# Machine-learning estimates for known or invented materials

1. BaSrB4C4 [P2/c], (100) surface: ML-r2SCAN vacuum work function 1.9 eV
2. monolayer BiOBr on Ta2Se: ML-r²SCAN+rVV10 unrelaxed work of separation W_sep 0.3 J/m²
3. In0.5Ga0.5As0.9375Sb0.0625/InP (substrate: InP(001)): ML-HSE06 + spin-orbit coupling (remark: this method failed a lab check) CBO (second layer − the first layer) 0.3 eV
4. K2Ru2Pb2O9 [P1, triclinic]: ML-DD-r²SCANH with spin-orbit coupling predicted band gap 1.3 eV